Ni(001)/BeAl₂O₄(101) stack by ML-r2SCAN+rVV10 with HSE06 band edges => Schottky barrier Φn 4.55 eV
Gd2Si2O7 in C2/m by ML-r2SCAN => εs 9.7